Properties predicted by machine learning for materials that may not exist

Calculations on monolayer PtSe2 on NiSi2(111) with ML-r²SCAN+rVV10 with HSE06 band edges (remark: this method failed a lab check) yield a Φ$_{Bn}$ of 0.8 eV. Calculations on the hafnium zirconium iron oxide Hf$_4$Zr$_2$Fe$_3$O$_{15}$ (space group Pmmm) with ML-r²SCAN+U yield a compression modulus of 197 GPa. Calculations on vacancy-mediated O self-diffusion in ZnFeO(PO$_4$) (space group Cc) (ion charge: 2, path: the easiest) with ML-HSE06 on a learned potential's paths yield a migration energy of 0.7 eV. With ML-r²SCAN, we obtain for the hafnium osmium silicide HfOs$_2$Si$_2$ (space group I4/mmm) a ρ(300 K) of 20 μΩ·cm. With ML-r²SCAN+rVV10, we obtain for bilayer HfF4 (remark: this method failed a lab check) a W$_{sep}$ of 0.48 J m⁻². With ML-r²SCAN, we obtain for Y2MgZn3 (space group P-3m1) a plasma frequency ω$_p$ of 3.5 eV. With ML-HSE06, we obtain for N on P's site in ZnSiAsP (space group Cc) (remark: further charges may be stable) an acceptor ionization energy (0/-1) of 1.7 eV. Calculations on HfSe$_2$(0001) (P-3m1)/TeO$_3$(01-12) (R-3c) with ML-r²SCAN+rVV10 with HSE06 band edges yield a valence band offset ΔE$_v$ (positive if lower in the substrate) of 3.1 eV. With ML-HSE06 with spin-orbit coupling where it matters, over all directions, we obtain for the zirconium tin lead oxide Zr$_4$Sn$_3$Pb$_3$O$_{14}$ (space group Fmmm) a conduction-band effective mass of 0.4 m_0. With ML-HSE06, we obtain for B$_{38}$H$_{38}$O$_4$ (space group P-1) an estimated E$_g$ of 5.5 eV. Calculations on the (010) surface of barium platinum phosphide BaPtP$_4$ (space group Cm) with ML-r²SCAN yield a WF of 3.8 eV. Calculations on monolayer antimonene on Pb(100) with ML-r²SCAN+rVV10 yield a work of adhesion W$_{adh}$ for rigid separation of 0.4 J m⁻².